Machine-learning estimates, not calculations

Q: What does ML-HSE give for interstitial vanadium complexed with a Cl-for-C substitution in 4H-carborundum?
A: The association energy (energy cost of separating the pair) for Cl_C[−] + vanadium_i[0] → (Cl_C-vanadium_i)[−] is 1.68 eV.

Task: estimate the surrogate HSE result for a Mg-for-Al substitution complexed with a Li-for-Al substitution in alpha-aluminium oxide in R-3c, rhombohedral.
Answer: association energy (energy cost of separating the pair) for Li_Al[+] + Mg_Al[+] → (Li_Al-Mg_Al)[2+] 0.56 eV

Task: estimate the ML-predicted HSE result for a Ni-for-Hf substitution complexed with a C-for-O substitution in polar orthorhombic hafnium dioxide in Pca2_1, orthorhombic.
Answer: association energy (energy cost of separating the pair) for C_O[0] + Ni_Hf[2−] → (C_O-Ni_Hf)[2−] 1.3 eV